1. Sc6Se4Sn(010) surface (space group Cmcm, orthorhombic): ML-DFT (r2SCAN) work function φ 3.45 eV
2. PdPt2Ta (space group Cmcm, orthorhombic), platinum–palladium anti-site defect pair, charge: 0: ML-DFT (r2SCAN) energy cost of swapping two nearby atoms 0.38 eV
3. I4Na2Pt (space group P31, trigonal): ML-DFT (r2SCAN) (remark: without LO-TO splitting) highest Γ-point phonon frequency 191 1/cm
4. ordered Sr0.5Ca0.5Se (space group Cmcm, orthorhombic): ML-r2SCAN+U, with HSE06's ε∞ static ε_r 11.3
5. Ag2HfO5Si (space group Fmmm, orthorhombic), interstitial O: ML-r2SCAN with HSE06 band edges (remark: further charges may be stable) (+/0) CTL above the VBM 0.74 eV
6. NbIr/Si (111) interface: ML-r2SCAN with HSE06 band edges (remark: this method failed a lab check) electron barrier height 0.52 eV
7. PtTe/monolayer MoSe2 junction: ML-r2SCAN+rVV10 work of adhesion W_adh for rigid separation 0.33 J m-2
8. CoMn3 (space group Pmm2, orthorhombic): ML-DFT (r2SCAN) formation energy 0.00 eV per atom
9. CaSnF6 (01-12) [R-3] on top of NbFeSb (110) [F-43m]: ML-r2SCAN+rVV10 (remark: this method failed a lab check) work per unit area to separate the interface into two free surfaces 1.31 J m-2
10. LiAgSn2Si3Sb6 (space group I222), temperature: 300: ML-r2SCAN+rVV10 r2SCAN-BTE orientationally averaged lattice thermal conductivity at 300 K in the isotopically pure limit 1.07 W/m-K
11. C3Mo4Ta3(110) surface (space group P4/nmm, tetragonal): ML-RPBE H adsorption energy (RPBE) -0.89 eV
12. ZnNi3S4 (space group Cmc21): ML-r2SCAN+rVV10, quasi-harmonic to first order r²SCAN orientation-averaged coefficient of linear thermal expansion at 300 K 7.0 ppm/°C
13. Sc5Pd6Ga (space group Immm): ML-DFT (r2SCAN) bare plasma frequency ω_pl 4.48 eV
14. Ag5AsPb2Cl2F4 (space group Fd-3m), (111) surface, from the bulk band edges: ML-hybrid DFT (HSE06) ionization potential (IP) 5.69 eV
15. Ga0.875In0.125Sb/Al0.8125In0.1875P interface, (001) orientation, at the in-plane lattice constant of In0.375Al0.625As: ML-HSE06 + spin-orbit coupling (remark: this method failed a lab check) band offset CBM(In0.1875Al0.8125P) − CBM(In0.125Ga0.875Sb) -0.34 eV
16. Ta2Ga2SnWO10 (space group P1): ML-r2SCAN+rVV10 formation energy -2.35 eV per atom
17. BaZnO2 (10-10) [P3121]/PbZrO3 (001) [Pbam] heterojunction: ML-r2SCAN+rVV10 with HSE06 band edges band offset VBM(BaZnO2) − VBM(PbZrO3) -0.36 eV
18. InPt7Sb2(001) surface (space group I4/mmm, tetragonal): ML-DFT (r2SCAN) r2SCAN-calculated oxygen adsorption energy ΔE_O 1.57 eV
19. La2NiCu3Ga4 (space group P-4m2): ML-DFT (r2SCAN) formation energy -0.49 eV per atom
20. O11SSeV2(111) surface (space group P2, monoclinic): ML-r2SCAN+U+rVV10 surface energy σ 0.42 J m-2
21. NaNbO3/LaIn0.5Al0.5O3 interface, (001) orientation, at the in-plane lattice constant of BaSn0.25Ti0.75O3: an ML model of a dielectric-dependent hybrid + spin-orbit coupling (remark: this method failed a lab check) band offset CBM(LaAl0.5In0.5O3) − CBM(NaNbO3) 2.86 eV
22. CHf5S6(10-1) surface (space group C2/m, monoclinic): an ML model of the study of adsorption in HSE06+D4 (starting from r2SCAN's structures) H adsorption energy (HSE06+D4) -0.11 eV
23. a-SiO2/(Eu,V)O_x/a-HfO2 (Eu:V = 50:50 in the interlayer): ML-DFT (r2SCAN) (remark: a learned potential made the glass; this method failed a lab check; the HfO2 is largely crystalline) change in threshold voltage -0.274 V
24. In3MnY8(0001) surface (space group P63mc, hexagonal): ML-DFT (r2SCAN) work function φ 3.00 eV
25. CeO4Pt (space group P2/m, monoclinic), temperature: 300: ML-DFT (r2SCAN) r2SCAN-BTE orientationally averaged lattice thermal conductivity at 300 K in the isotopically pure limit 15.3 W/m-K
26. Co2CuTeF12 (space group R-3), (11-20) surface: ML-r2SCAN+U+rVV10 surface energy σ 0.43 J m-2
27. O7SnTiW(10-1) surface (space group P21, monoclinic): ML-r2SCAN+rVV10 ionization potential (IP) 7.99 eV
28. Au (111)/monolayer TiS3 junction: ML-r2SCAN+rVV10 with HSE06 band edges (remark: this method failed a lab check) electron barrier height 0.28 eV
29. Co2Ge3Te3 (space group R-3, rhombohedral), substitutional Se impurity at the Te site, growth conditions most conducive to defect formation: ML-r2SCAN with HSE06 band edges (remark: further charges may be stable) ΔH_f (E_F = E_VBM + E_g/2) 0.12 eV
30. B10DyNi11PaSi4 (space group P4/mmm, tetragonal): ML-DFT (r2SCAN) resistivity ρ at 300 K 35.6 uOhm cm
31. amorphous SiO2/HfO2 gate stack with 3.6×10¹⁴ cations/cm² in its 50% Ge–50% Sn oxide dipole layer: ML-DFT (r2SCAN) (remark: a learned potential made the glass; this method failed a lab check; the HfO2 is largely crystalline) change in threshold voltage -0.062 V
32. alpha-copper(I) tetrachloroaluminate, interstitial H atom: ML-r2SCAN with HSE06 band edges (remark: further charges may be stable) (0/-) CTL above the VBM 2.16 eV